Surrogate-model predictions

ML-estimated HSE06 predicts that the Na interstitial next to vanadium at the Si position in 4H-SiC in P63mc has a binding energy for p-type limit, EF = Ev (energy cost of separating the pair) of -0.05 eV.

surrogate r2SCAN predicts that Ca_Si–V_Si pair in fluorite-type CoSi2 has a rate-limiting migration barrier of 2.15 eV.

ML-HSE06 gives Ti_Ge bound to a nearest-neighbour Ge vacancy in charge state -1 in Ge (diamond-cubic) an energy barrier for diffusion (excluding formation) of 1.34 eV.

estimated HSE06 predicts that a single H interstitial with the Sc_Mg substitutional defect as its nearest neighbour in rock-salt MgO (remark: shallow levels aren't counted) has a transition level above valence band (+2/0) of 4.06 eV.

ML-HSE06 gives the nearest-neighbour configuration of the S_O substitutional defect and the Ga-on-Hf substitution in HfZrO4 in Pc (an ordered alloy) a charge-neutral pair binding energy of 2.07 eV.

estimated HSE06 predicts that the first-neighbour pair formed by the Ga vacancy and a single Mn interstitial in CuAu-I ordered InGaAs2 (an ordered alloy) has a binding energy (positive if they attract) (v_Ga(-2) + Mn_i(+1) → v_Ga–Mn_i(-1)) of 2.33 eV.

ML-HSE06 predicts that the F_O-Y_In pair in cubic In2O3 has a binding energy evaluated at mid-gap of 0.1 eV.

estimated r2SCAN predicts that vacancy-mediated O_Ti (V_Ti partner) in rock-salt TiN has a rate-limiting migration barrier of 4.12 eV.

estimated HSE06 predicts that substitutional Sb on the Si sublattice next to a Cr interstitial in zinc-blende SiGe in F-43m (an ordered alloy) has a binding energy (positive if they attract) (Sb_Si(+1) + Cr_i(0) → Sb_Si–Cr_i(+1)) of 0.15 eV.

ML-HSE06 predicts that interstitial Co atoms in the 0 charge state in Cu2O in Pn-3m (cuprite) has a rate-limiting migration barrier of 0.33 eV.

ML-predicted r2SCAN predicts that interstitially diffusing Co in the +3 charge state in ZnO (wurtzite) has a long-range migration barrier of 1.29 eV.

surrogate r2SCAN gives Co_i in charge state +1 in TiO2 in P42/mnm (rutile) an energy barrier for diffusion (excluding formation) of 0.74 eV.

ML-estimated HSE06 gives C on O's site next to interstitial C in α-quartz SiO2 in P3221 (remark: shallow levels aren't counted) a ε(-1/-2) − E_V of 6.99 eV.

surrogate HSE06 predicts that the nearest-neighbour pair of B at a site normally held by Hf and an extra Be atom between lattice sites in monoclinic HfO2 (remark: shallow levels aren't counted) has a transition level above valence band (+1/-1) of 4.34 eV.

surrogate HSE06 gives Si on Ga's site next to interstitial Fe in zinc-blende GaP a binding energy when E_F lies at the valence band's top of -0.4 eV.

ML-estimated HSE06 predicts that Ba on the Al sublattice adjacent to substitutional Zr on the Al site in wurtzite AlN has a defect-pair binding energy for Ba_Al(+1) + Zr_Al(+1) → Ba_Al–Zr_Al(+2) of 0 eV.